ML-r²SCAN+U and HSE06 gives Bi3Fe5Y2F30 (space group C2/c, monoclinic) an electronic permittivity of 2.57. ML-HSE06 hybrid DFT gives Mo3Sn2MnO16 (space group P21/m, monoclinic) an electronic permittivity of 3.84. ML-HSE06 hybrid DFT gives ordered Hf0.875Zr0.125O2 (space group P-1, triclinic) an electronic permittivity of 4.30. ML-r²SCAN+U and HSE06 gives silver manganese phosphate (space group P-1, triclinic) an electronic permittivity of 3.25. ML-HSE06 hybrid DFT predicts that GaScZn3O6 (space group P-62m, hexagonal) has an electronic permittivity of 3.74. ML-r²SCAN+U predicts that RuP3O9 (space group C2/c, monoclinic) has an electronic permittivity of 2.96. ML-HSE06 hybrid DFT predicts that Pt12K2O25 (space group P1, triclinic) has an electronic permittivity of 6.02. ML-r2SCAN meta-GGA gives AlCdSbS (space group R3m, rhombohedral) an electronic permittivity by r2SCAN of 7.71.